Provenance: each value below was estimated by a machine-learned model emulating the named method, and none was calculated or measured. Some random noise has been added.

[surrogate HSE06] The overall cluster binding energy (all species neutral, positive when more stable than the fully separated parts) for the C2V complex in Si (Fd-3m) is 1.0 eV.
If you need the defect-pair binding energy (all species neutral, positive for attraction) for the Al_i defect next to the Ni interstitial in SiGe, ordered as zinc blende (the real alloy is random), surrogate HSE06 gives 0.98 eV.
The neutral-pair binding energy that surrogate HSE06 assigns to a complex of an extra Au atom between lattice sites and substitutional Ta on the Ge site at nearest-neighbour separation in Ge is about 2.3 eV.
If surrogate HSE06 is used for silicon containing Sb substituting for Si and Pd on a host lattice site as nearest neighbours, the resulting pair binding energy (energy of the isolated neutral defects minus that of the neutral pair) is 1.5 eV.
Using surrogate HSE06, we find that the pairing energy (isolated neutral defects minus neutral pair, positive if bound) for a pair of adjacent defects in Ge (Fd-3m) comprising one F atom in place of a host Ge atom and the W_Ge substitutional defect is about 2.1 eV.
Evaluating the defect-pair binding energy for substitutional As on the Si site immediately neighbouring the N_i defect in SiGe (remark: all defects neutral) with surrogate HSE06 gives about 0.83 eV.
The surrogate HSE06 functional places the binding energy (cost of moving the two defects far apart, all species neutral) for the Fe_Si substitutional defect and substitutional P on the Si site side by side in SiGe, ordered as zinc blende (the real alloy is random) at about 1.7 eV.
What does surrogate HSE06 give for the pair binding strength (energy by which the neutral pair lies below its separate neutral constituents) of Fe on the Si sublattice adjacent to substitutional Li on the Si site in silicon? 1.7 eV.
For the binding energy (cost of moving the two defects far apart, all species neutral) for La on the Ge sublattice adjacent to an interstitial Ta atom in SiGe (F-43m), the surrogate HSE06 value is about 2.27 eV.
Surrogate HSE06 | the 1NN complex of substitutional Cl on the Ge site with Bi substituting for Ge in germanium | binding energy (neutral pair relative to its separate neutral parts, positive if bound) | about 1.26 eV
Note that the surrogate HSE06 neutral-interstitial binding energy for an interstitial vanadium atom attached to a vacant site bordered by two Be in substitutional positions in Ge (Fd-3m) is 2.6 eV.
Evaluating the incremental interstitial binding energy for the complex formed when an interstitial Ti atom joins a monovacancy with one Al substituted in its first shell in Ge (remark: all defects neutral) with surrogate HSE06 gives 2.49 eV.
Here the association energy (energy released on pairing, with all species neutral) for one Co atom in place of a host Ge atom with one Mg atom in place of a host Ge atom as its nearest neighbour in SiGe, ordered as zinc blende (the real alloy is random) is given by surrogate HSE06 as about 0.9 eV.
Surrogate HSE06 puts the defect-defect binding energy for interstitial Cl as a nearest neighbour of the Sb_Si substitutional defect in silicon (remark: all defects neutral) at 0.9 eV.
Density functional theory with surrogate HSE06 puts the binding energy (neutral pair relative to its separate neutral parts, positive if bound) for interstitial Li as a nearest neighbour of Ru occupying one Si site in SiGe (F-43m) at 1.5 eV.
The surrogate HSE06 data give the interstitial trapping energy (energy before capture minus energy after, neutral charge states throughout) for a single AsV defect in Si with an extra Pt atom between lattice sites attached as about 4.3 eV.
Estimated binding energy of the added interstitial for H at an interstitial site trapped by the Ga2V complex in germanium (remark: all defects neutral) (surrogate HSE06): about 1.92 eV.
Surrogate HSE06 | Li at an interstitial site added to the Zn3V complex in Ge (Fd-3m) (remark: all defects neutral) | stepwise interstitial binding energy | 1.28 eV
